Surrogate-model predictions

calcium(001) bonded to orthorhombic perovskite-type lanthanum gallate (120) / ML-r2SCAN+rVV10 (remark: this method failed a lab check: a work of adhesion's change between two substrates) / interfacial work of separation: 1.8 J m-2
tetragonal cobalt distannide (100)/trigonal Ni2In3(10-10) interface / ML-r2SCAN+rVV10 / interfacial work of separation: 2.1 J m-2
hexagonal molybdenum phosphide (10-11)/hexagonal LiPd(10-11) interface / ML-r2SCAN+rVV10 / interfacial work of separation: 2.6 J m-2
cubic SrHg(100)/orthorhombic AlInN2(010) [wurtzite (10-10)] interface / ML-r2SCAN+rVV10 (remark: this method failed a lab check: work of separation) / interfacial work of separation: 1.9 J m-2
cubic potassium fluoride (100)/orthorhombic antimony selenide (100) interface / ML-r2SCAN+rVV10 / interfacial work of separation: 0.2 J m-2
I4/mcm Nb5Si3(100) on Fm-3m NdTe(100) / ML-r2SCAN+rVV10 / interfacial work of separation: 2 J m-2
cubic platinum(100)/hexagonal Ta3AlC2(0001) interface / ML-r2SCAN+rVV10 / interfacial work of separation: 6.8 J m-2
Pnma SrCaSi(001) on R-3c InF3(10-14) / ML-r2SCAN+rVV10 / interfacial work of separation: 2.9 J m-2
hexagonal AuSn(0001)/monoclinic tantalum diantimonide (20-1) interface / ML-r2SCAN+rVV10 / interfacial work of separation: 1.5 J m-2
gallium selenide (0001) [P-6m2]/monoclinic bismuth tetratitanate (20-1) interface / ML-r2SCAN+rVV10 / interfacial work of separation: 0.2 J m-2
Pm-3m TiIr3(100) on P-3m1 Ho2O2Se(01-11) / ML-r2SCAN+rVV10 (remark: this method failed a lab check: work of separation) / interfacial work of separation: 2.2 J m-2
trigonal lanthanum oxysulfide (0001)/orthorhombic distrontium silicide (100) interface / ML-r2SCAN+rVV10 / interfacial work of separation: 0.6 J m-2
orthorhombic Ru2Si(010)/rhombohedral potassium lanthanum sulfide (10-14) interface / ML-r2SCAN+rVV10 (remark: this method failed a lab check: work of separation) / interfacial work of separation: 1.3 J m-2
thallium(0001) bonded to orthorhombic perovskite-type strontium stannate (001) / ML-r2SCAN+rVV10 (remark: this method failed a lab check: a work of adhesion's change between two substrates) / interfacial work of separation: 0.9 J m-2
hexagonal scandium oxysulfide (0001)/cubic lead fluoride (111) interface / ML-r2SCAN+rVV10 / interfacial work of separation: 0.7 J m-2
Pmmn Cu3Al(100) on Fd-3m Si(111) / ML-r2SCAN+rVV10 (remark: this method failed a lab check: work of separation) / interfacial work of separation: 2.7 J m-2